Estimated by a model fitted to DFT

ML-r²SCAN+rVV10 run on Fd-3m HfMo2(111) on P-3m1 SnS2(0001) (remark: this method failed a lab check: work of separation) finished: W_sep = 3.66 J m-2
ML-r²SCAN+rVV10 run on YOF(0001) (R-3m) covered by Ga2Se3(010) (Cc) finished: W_sep = 0.34 J m-2
ML-r²SCAN+rVV10 run on VB2(10-11) (P6/mmm) covered by V3B2(110) (P4/mbm) finished: W_sep = 5.67 J m-2
ML-r²SCAN+rVV10 run on CsAu(110) (Pm-3m) covered by ScNbO4(110) (P2/c) finished: W_sep = 0.53 J m-2
ML-r²SCAN+rVV10 run on SiC(110) (F-43m) covered by TiC(100) (Fm-3m) (remark: this method failed a lab check: work of separation) finished: W_sep = 2.83 J m-2
ML-r²SCAN+rVV10 run on P63/mmc V2AlC(10-10) on Pnma Cr3C2(101) finished: W_sep = 4.62 J m-2
ML-r²SCAN+rVV10 run on Fm-3m TaN(100) on Fm-3m GdSb(100) finished: W_sep = 1.96 J m-2
ML-r²SCAN+rVV10 run on CaMg2Sb2(0001) (P-3m1) covered by LuPd(100) (Pm-3m) (remark: this method failed a lab check: work of separation) finished: W_sep = 1.47 J m-2
ML-r²SCAN+rVV10 run on Mg3Sb2(0001) (P-3m1) covered by ZrTe2(0001) (P-3m1) (remark: this method failed a lab check: work of separation) finished: W_sep = 0.56 J m-2
ML-r²SCAN+rVV10 run on SrMg2Sb2(0001) (P-3m1) covered by Li2CeP2(0001) (P-3m1) finished: W_sep = 0.64 J m-2
ML-r²SCAN+rVV10 run on Ac(111) (Fm-3m) covered by ThRh3(111) (Pm-3m) finished: W_sep = 3.13 J m-2
ML-r²SCAN+rVV10 run on Mo2N(100) (I4_1/amd) covered by TiTc(110) (Pm-3m) finished: W_sep = 4.63 J m-2
ML-r²SCAN+rVV10 run on La4Ti3O12(01-12) (R-3) covered by IrGe(001) (Pnma) (remark: this method failed a lab check: work of separation) finished: W_sep = 1.19 J m-2
ML-r²SCAN+rVV10 run on Fm-3m VH2(111) on I4/mcm Ta2Si(211) finished: W_sep = 3.19 J m-2
ML-r²SCAN+rVV10 run on TiAl3(001) (I4/mmm) covered by Cr2AlC(0001) (P6_3/mmc) finished: W_sep = 4.74 J m-2
ML-r²SCAN+rVV10 run on C2/m Sr2Ru3O10(100) on Cmcm ScGe(010) finished: W_sep = 3.1 J m-2
ML-r²SCAN+rVV10 run on B6P(01-12) (R-3m) covered by Mg(10-10) (P6_3/mmc) (remark: this method failed a lab check: work of separation) finished: W_sep = 2.54 J m-2
ML-r²SCAN+rVV10 run on ScSe(100) (Fm-3m) covered by Hf3Al3C5(0001) (P6_3/mmc) finished: W_sep = 1.42 J m-2
ML-r²SCAN+rVV10 run on CoGe2(110) (Cmce) covered by CoSn2(100) (I4/mcm) finished: W_sep = 2.49 J m-2
ML-r²SCAN+rVV10 run on TaON(100) (P2_1/c) covered by Mo(100) (Im-3m) (remark: this method failed a lab check: work of separation) finished: W_sep = 2.55 J m-2
ML-r²SCAN+rVV10 run on Ca2Pt3O8(0001) (R-3m) covered by Cu2O(111) (Pn-3m) finished: W_sep = 1.37 J m-2
ML-r²SCAN+rVV10 run on P6422 TaSi2(0001) on Fd-3m Ge(111) (remark: this method failed a lab check: work of separation) finished: W_sep = 2.23 J m-2
ML-r²SCAN+rVV10 run on Re(0001) deposited on ruthenium diboride-type RuB2(110) (remark: this method has passed no lab check, and failed one on pairs that react) finished: W_sep = 5.04 J m-2
ML-r²SCAN+rVV10 run on SrCN2(01-12) (R-3m) covered by AlAs(110) (F-43m) finished: W_sep = 1.25 J m-2